According to ML-r²SCAN with HSE06 band edges, BeCo on zinc oxide (000-1) (remark: this method failed a lab check) has an electron barrier of 0.0 eV.
At the ML-r²SCAN with HSE06 band edges level, titanium silicon carbide on AlGaN₂(0001) (remark: this method failed a lab check) shows an electron barrier of 2.2 eV.
According to ML-r²SCAN with HSE06 band edges, TiIr3 on 6H-SiC(0001) (remark: this method failed a lab check) has an electron barrier of 1.3 eV.
At the ML-r²SCAN with HSE06 band edges level, Sc₂Sb on indium arsenide (110) (remark: this method failed a lab check) shows an electron barrier of -0.6 eV.
At the ML-r²SCAN with HSE06 band edges level, CuGa₂ on AlGaN₂(000-1) (remark: this method failed a lab check) shows an electron barrier of 1.6 eV.
According to ML-r²SCAN with HSE06 band edges, TiRe on O-terminated diamond(111) (remark: this method failed a lab check) has an electron barrier of 3.8 eV.
At the ML-r²SCAN with HSE06 band edges level, Mo2N on β-Ga2O3(001) (remark: this method failed a lab check) shows an electron barrier of 0.4 eV.
According to ML-r²SCAN with HSE06 band edges, pentatungsten trisilicide on diamond(111) (remark: this method failed a lab check) has an electron barrier of 4.4 eV.
According to ML-r²SCAN with HSE06 band edges, Sc2Sb on Si(001) (remark: this method failed a lab check) has an electron barrier of 0.1 eV.
At the ML-r²SCAN with HSE06 band edges level, PdGa on Ga₂AsSb(001) (remark: this method failed a lab check) shows an electron barrier of 0.2 eV.
According to ML-r²SCAN with HSE06 band edges, titanium silicon carbide on SiGe(110) (remark: this method failed a lab check) has an electron barrier of 0.6 eV.
According to ML-r²SCAN with HSE06 band edges, Ti₂Pd₃ on AlGaN₂(000-1) (remark: this method failed a lab check) has an electron barrier of 1.7 eV.
According to ML-r²SCAN with HSE06 band edges, rhodium dioxide on O-terminated diamond(001) (remark: this method failed a lab check) has an electron barrier of 3.1 eV.
According to ML-r²SCAN with HSE06 band edges, VPt on germanium(110) (remark: this method failed a lab check) has an electron barrier of 0.6 eV.
According to ML-r²SCAN with HSE06 band edges, PtSn4 on AlSb(110) (remark: this method failed a lab check) has an electron barrier of 1.0 eV.
According to ML-r²SCAN with HSE06 band edges, pentatungsten trisilicide on InAlAs₂(001) (remark: this method failed a lab check) has an electron barrier of 0.6 eV.